Estimates from a network trained on simulations for real and hypothetical materials

formula, symmetry, case, functional, remark, result
ordered Mg0.75Cd0.25S, P-43m, "cadmium-on-sulfur antisite defect, defect formation energy minimized over growth conditions", ML-r²SCAN with HSE06 band edges, further charges may be stable, formation energy with Fermi level in mid gap 2.68 eV
Li4PbO4 (lithium orthoplumbate), P-1, "lithium self-interstitial, defect formation energy minimized over growth conditions", ML-r²SCAN with HSE06 band edges, further charges may be stable, formation energy with Fermi level in mid gap 0.07 eV
Sb2Te2S, R-3m, "sulfur-site nitrogen, defect formation energy minimized over growth conditions", ML-r²SCAN+rVV10 with HSE06 band edges, further charges may be stable, formation energy with Fermi level in mid gap 2.65 eV
ZrTi4Cr3O12, Cmc21, "interstitial Ti, in the growth that favours it most", ML-r²SCAN with HSE06 band edges, further charges may be stable, formation energy with Fermi level in mid gap 3.06 eV
Ca2GaAlSe5, Cmc21, "interstitial H, in the growth that favours it most", ML-r²SCAN+rVV10 with HSE06 band edges, further charges may be stable, formation energy with Fermi level in mid gap 1.46 eV
Tl8GaSe6 (thallium gallium selenide), Pna2_1, "gallium-site aluminum, defect formation energy minimized over growth conditions", ML-r²SCAN with HSE06 band edges, further charges may be stable, formation energy with Fermi level in mid gap -0.02 eV
Ba2MgSi2O7 (barium magnesium disilicate), P-42_1m, "magnesium-site samarium, defect formation energy minimized over growth conditions", ML-r²SCAN with HSE06 band edges, further charges may be stable, formation energy with Fermi level in mid gap 0.08 eV
Cu6NbVTe8 (copper niobium vanadium telluride), P-42m, "vanadium-site nickel, defect formation energy minimized over growth conditions", ML-r²SCAN+rVV10 with HSE06 band edges, further charges may be stable, formation energy with Fermi level in mid gap 1.08 eV
Ba2CdSe3 (barium cadmium selenide), P4/mmm, "barium-site lanthanum, defect formation energy minimized over growth conditions", ML-r²SCAN with HSE06 band edges, further charges may be stable, formation energy with Fermi level in mid gap -0.49 eV
IrSiS, P2_1/c, "sulfur-site phosphorus, defect formation energy minimized over growth conditions", ML-r²SCAN with HSE06 band edges, further charges may be stable, formation energy with Fermi level in mid gap 0.90 eV
Ba3Sr4O7 (barium strontium oxide), Immm, "strontium-site lithium, defect formation energy minimized over growth conditions", ML-r²SCAN with HSE06 band edges, further charges may be stable, formation energy with Fermi level in mid gap 0.24 eV
ZnS, F-43m, interstitial N, "an ML model of the study of a defect (r²SCAN, against HSE06's band edges)", further charges may be stable, "defect's formation energy in mid-gap, under the growth that favours it 4.75 eV"
AlGeBO5, Pnnm, "aluminum vacancy, defect formation energy minimized over growth conditions", ML-r²SCAN with HSE06 band edges, further charges may be stable, formation energy with Fermi level in mid gap 4.18 eV
La6NiGeO12, Pnma, "interstitial Ni, in the growth that favours it most", ML-r²SCAN with HSE06 band edges, further charges may be stable, formation energy with Fermi level in mid gap 2.21 eV
HfO2 (hafnium oxide), P4_2/nmc, hydrogen at an interstitial site, "an ML model of the study of a defect (r²SCAN, against HSE06's band edges)", further charges may be stable, "defect's formation energy in mid-gap, under the growth that favours it 1.46 eV"
Lu3ScO6 (lutetium scandium oxide), R-3, "oxygen-site titanium, defect formation energy minimized over growth conditions", ML-r²SCAN with HSE06 band edges, further charges may be stable, formation energy with Fermi level in mid gap 1.90 eV
PdS (palladium sulfide), P4_2/m, "sulfur-site chlorine, defect formation energy minimized over growth conditions", ML-r²SCAN with HSE06 band edges, further charges may be stable, formation energy with Fermi level in mid gap 0.12 eV
AcSiBO5, P21/c, "interstitial B, in the growth that favours it most", ML-r²SCAN with HSE06 band edges, further charges may be stable, formation energy with Fermi level in mid gap 3.20 eV
SrTiN2 (strontium titanium nitride), Pna2_1, "nitrogen vacancy, defect formation energy minimized over growth conditions", ML-r²SCAN with HSE06 band edges, further charges may be stable, formation energy with Fermi level in mid gap 0.37 eV
BiSbO4 (bismuth antimonate), Pnna, "bismuth self-interstitial, defect formation energy minimized over growth conditions", ML-r²SCAN with HSE06 band edges, further charges may be stable, formation energy with Fermi level in mid gap 2.37 eV
Bi6Ti3TeO18, P1, "oxygen-site chlorine, defect formation energy minimized over growth conditions", ML-r²SCAN with HSE06 band edges, further charges may be stable, formation energy with Fermi level in mid gap 1.74 eV
Hf2TiS6, P-3m1, "Zn on S's site, in the growth that favours it most", ML-r²SCAN+rVV10 with HSE06 band edges, further charges may be stable, formation energy with Fermi level in mid gap 1.15 eV
BeGeN2, P-4m2, B on Ge's site, "an ML model of the study of a defect (r²SCAN, against HSE06's band edges)", further charges may be stable, "defect's formation energy in mid-gap, under the growth that favours it 1.46 eV"
MgGa2TiO6, P63mc, "Nb on Ti's site, in the growth that favours it most", ML-r²SCAN with HSE06 band edges, further charges may be stable, formation energy with Fermi level in mid gap -0.27 eV